Throughout this document, values are a machine-learned model's estimates of what the named functional would produce, not calculations or measurements. Some random noise has been added.

Property: pairing energy for neutral pair from neutral constituents (isolated defects minus complex); system: the S-Se pair (S_Ge–Se_Si) in zinc-blende SiGe (an ordered alloy); surrogate HSE06 value: 2.23 eV.
The surrogate r2SCAN functional places the interface segregation energy (lowest-energy interface site minus semiconductor bulk site) for one Ni atom in an interstitial position where Ta5Si3 meets Si (111) (remark: an idealized interface) at -1.1 eV.
Surrogate r2SCAN+rVV10 | Sr2TiO4 (001) (K2NiF4 structure) coated with Ir (111), with F impurities at 8.7e14 cm⁻² at the boundary (remark: this method failed a lab check: a work of adhesion's change between two substrates) | relaxed interfacial work of separation | 1.61 J/m^2
Checked the surrogate r2SCAN interface segregation energy for the Cr_i defect at the interface that Si (110) forms with Os (hcp) (remark: an idealized interface) and got about -1.75 eV.
When a layer of Cd (0001) on a substrate of CoSi (110) (FeSi structure) with 0.27 ML of Zr sandwiched between them (remark: not checked against measurements) is treated with surrogate r2SCAN, the relaxed work of adhesion is about 1.3 J/m^2.
We report the surrogate HSE06 binding energy of the complex for neutral defects (isolated defects minus complex) for a defect pair of a cadmium-for-aluminum substitution and hafnium at an interstitial site in wurtzite aluminum nitride as about 5.39 eV.
System: Ru on Si's site next to interstitial N in zinc-blende SiGe (F-43m, an ordered alloy); functional: surrogate HSE06; binding energy (positive if they attract) (between neutral defects): 0.8 eV.
Density functional theory with surrogate HSE06 puts the E_bind (positive means attraction) for neutral defects for a vacancy of Ga next to S on P's site in zinc-blende GaP (F-43m) at 3.0 eV.
The surrogate HSE06 functional places the pairing energy (neutral pair from neutral constituents, isolated defects minus complex) for Pd on Si's site next to Sb on Ge's site in zinc-blende SiGe (F-43m, an ordered alloy) at 1.6 eV.
For an interface holding a sheet density of 3.4e14 C atoms per cm² between TiN (001) and PtSi (011) (MnP structure) (remark: not checked against measurements), surrogate r2SCAN gives the impurity-modified work of separation as 0.8 J/m^2.
Turning to the complex formed by a substitutional In impurity at the La site and a substitutional Br impurity at the O site in hexagonal La₂O₃ (P3̄m1), the surrogate HSE06 binding energy (positive if they attract) (between neutral defects) amounts to about 1.05 eV.
Estimated binding energy of the complex (neutral pair from neutral constituents, isolated defects minus complex) for F_i–Si_O in cuprite (Cu2O) (surrogate HSE06): 0.82 eV.
Note on one C atom in an interstitial position at the buried interface of Li-covered Ge (110) (remark: an idealized interface): segregation energy (best interface site versus semiconductor bulk, negative values favour pile-up) with surrogate r2SCAN is about -2.94 eV.
Surrogate r2SCAN | an interface between NbGe2 (CrSi2 type) and Si (110) containing a substitutional Ga atom (remark: an idealized interface) | segregation energy | -1.3 eV
